Estimated by a model fitted to DFT

diamond cubic Si in Fd-3m, substitutional Ti impurity complexed with a Si interstitial (Ti_Si–Si_i)
functional: ML-HSE06
remark: shallow levels aren't counted
(0/-) CTL below the CBM: 0.01 eV

α-GaN, Ag at the Ga position complexed with C at the Ga position (Ag_Ga–C_Ga)
functional: ML-estimated HSE06
remark: shallow levels aren't counted
(2+/+) CTL below the CBM: 3.12 eV